ML estimates (not simulated directly).

Calculations on monoclinic SnSr2F8 (C2/m) with ML-HSE06 hybrid DFT yield an estimated band gap of 6.9 eV. Calculations on monoclinic Sn4SbAsSe2 (P2/m) with ML-HSE06 hybrid DFT yield an estimated band gap of 0.0 eV. With ML-DD-RSH-CAM with spin-orbit coupling, we obtain for monoclinic C6H4Al2Pt2SeCl6 (C2/c) an estimated band gap of 4.0 eV. With ML-HSE06 hybrid DFT, we obtain for monoclinic Ta2TlSe2S4 (C2/m) an estimated band gap of 0.0 eV. With ML-HSE06 hybrid DFT, we obtain for Ba3Pb2Be4Hf4O17 (C2) an estimated band gap of 4.7 eV. With ML-HSE06 hybrid DFT, we obtain for SrAg6F12 (P1) an estimated band gap of 1.1 eV. With ML-HSE06 hybrid DFT, we obtain for monoclinic GdCsSeTe (Pm) an estimated band gap of 2.2 eV. With ML-HSE06 hybrid DFT, we obtain for orthorhombic MoVC (Pca2_1) an estimated band gap of 0.0 eV. With ML-HSE06 hybrid DFT, we obtain for trigonal Ni2Nb2Te3Se3 (P-3m1) an estimated band gap of 0.0 eV. With ML-HSE06 hybrid DFT, we obtain for tetragonal RuKRb2Br6 (I4/m) an estimated band gap of 1.9 eV. Calculations on Bi2BPO7 (I4/mmm) with ML-G0W0 with spin-orbit coupling yield an estimated band gap of 4.0 eV. Calculations on tetragonal ReCrZr4C2N2 (P4/mmm) with ML-HSE06 hybrid DFT yield an estimated band gap of 0.0 eV. With ML-HSE06 hybrid DFT, we obtain for triclinic ThCs2H4F2 (P1) an estimated band gap of 4.1 eV. With ML-HSE06 hybrid DFT, we obtain for C16H21Rh3 (Cc) an estimated band gap of 2.7 eV. With ML-HSE06 hybrid DFT, we obtain for K3Mg2PaS6 (C2/m) an estimated band gap of 3.4 eV. With ML-HSE06 hybrid DFT, we obtain for HfZn6Te4Se3 (Pnma) an estimated band gap of 0.8 eV.